non-crystalline Mg–Si–Ta–Ti–O–N (19.5 at.% Mg, 10.6 at.% Si, 5.3 at.% Ta, 5.3 at.% Ti, 49.3 at.% O and 10.1 at.% N) was studied in an ML model of a learned potential, where its density equals 3.94 g/cm³. Within an ML model of a learned potential, amorphous As92Ti8 oxide is found to have a density of 3.57 g/cm³. Within an ML model of a learned potential, amorphous As51Y33La16 oxide is found to have a density of 4.72 g/cm³. Within an ML model of a learned potential, non-crystalline Si–Mg–Y–O–N (31.7 at.% Si, 4.6 at.% Mg, 2.3 at.% Y, 41.1 at.% O and 20.2 at.% N) is found to have a density of 2.80 g/cm³. non-crystalline GaAsTeSe (atomic ratio Ga:As:Te:Se = 14:40:42:4) was studied in an ML model of a learned potential, where its density equals 5.14 g/cm³. non-crystalline Si–Ta–O–N (19.2 at.% Si, 13.4 at.% Ta, 58.7 at.% O and 8.8 at.% N) was studied in an ML model of a learned potential, where its density equals 4.36 g/cm³. non-crystalline GeSbS (atomic ratio Ge:Sb:S = 22:38:40) was studied in an ML model of a learned potential, where its density equals 4.43 g/cm³. Within an ML model of a learned potential, non-crystalline Al–Si–Y–O (14.5 at.% Al, 14.5 at.% Si, 8.2 at.% Y and 62.9 at.% O) is found to have a density of 3.17 g/cm³.